Machine-learning estimates, not calculations

ML-estimated r²SCAN+rVV10 run on VH2(110) [Fm-3m] deposited on Ge(110) [Fd-3m] (remark: this method failed a lab check: work of separation) finished: work of separation = 2.2 J/m²
ML-estimated r²SCAN+rVV10 run on Tm(0001) [P63/mmc] deposited on Ti(10-11) [P63/mmc] finished: work of separation = 3.2 J/m²
ML-estimated r²SCAN+rVV10 run on Y3Ge5(010) [Fdd2] deposited on CuBS2(101) [I-42d] (remark: this method failed a lab check: work of separation) finished: work of separation = 1.4 J/m²
ML-estimated r²SCAN+rVV10 run on V(110) [Im-3m] deposited on Ge(110) [Fd-3m] (remark: this method failed a lab check: work of separation) finished: work of separation = 3.5 J/m²